Estimates, from a fitted model

Columns: ML-estimated highest phonon frequency ω_max [cm⁻¹]; ML-estimated temperature of fusion [K]; ML-estimated bulk modulus [GPa]; ML-estimated enthalpy of formation [eV/atom]; ML-estimated Debye characteristic temperature [K]
K$_{3}$AgCr$_{2}$O$_{8}$, 935, 927, 34, -1.79, 260
SrBr$_{4}$F$_{10}$, 580, 404, 16, -1.56, 170
GeS$_{4}$Ag$_{2}$Mn, 395, 1111, 59, -0.51, 230
La0.81Y1.19O3, 598, 2489, 140, -3.86, 440
Al₂PrSi₂, 405, 1420, 80, -0.49, 370
KCoC$_{2}$, 1665, 1163, 40, 0.13, 300
NbO7Pr3, 800, 2257, 120, -3.53, 420
K$_{3}$DyBr$_{6}$, 198, 962, 14, -2.10, 140